Within ML-r2SCAN+rVV10, Tl (0001) on top of HfC (110) (rock salt structure) (remark: this method failed a lab check) is found to have a work of separation of 2.09 J/m².
Rh (001) on top of Ta-terminated TaN (10$\bar{1}$2) (tungsten carbide structure) was studied in ML-r2SCAN+rVV10 (remark: this method failed a lab check), where its work of separation equals 5.46 J/m².
Ru(0001) on SnO2(110) (rutile structure) was studied in ML-r2SCAN+rVV10 (remark: this method failed a lab check), where its work of separation equals 2.02 J/m².
Within ML-r2SCAN+rVV10, Tl (0001) on top of NaTaO$_{3}$ (001) (orthorhombic perovskite structure) (remark: this method failed a lab check) is found to have a work of separation of 0.42 J/m².
NiAl (110) on top of MoB$_{2}$ (01$\bar{1}$2) (rhombohedral MoB$_{2}$ structure) was studied in ML-r2SCAN+rVV10 (remark: this method failed a lab check), where its work of separation equals 3.17 J/m².
Pb (111) on top of CoSi$_{2}$ (111) (fluorite structure) was studied in ML-r2SCAN+rVV10 (remark: this method failed a lab check), where its work of separation equals 1.52 J/m².
Within ML-r2SCAN+rVV10, Ni(001) on CuAlO2(01−12) (delafossite structure) (remark: this method failed a lab check) is found to have a work of separation of 1.75 J/m².
Cu (111) on top of ZrO$_{2}$ (101) (tetragonal zirconia structure) was studied in ML-r2SCAN+rVV10 (remark: this method failed a lab check), where its work of separation equals 0.92 J/m².
Au (001) on top of CaO (001) (rock salt structure) was studied in ML-r2SCAN+rVV10 (remark: this method failed a lab check), where its work of separation equals 0.87 J/m².
NiAl (110) on top of KTaO$_{3}$ (110) (cubic perovskite structure) was studied in ML-r2SCAN+rVV10 (remark: this method failed a lab check), where its work of separation equals 0.95 J/m².
Zn (0001) on top of KBr (110) (rock salt structure) was studied in ML-r2SCAN+rVV10 (remark: this method failed a lab check), where its work of separation equals 0.34 J/m².
TiAl (101) on top of AlN (10$\bar{1}$0) (wurtzite structure) was studied in ML-r2SCAN+rVV10 (remark: this method failed a lab check), where its work of separation equals 2.56 J/m².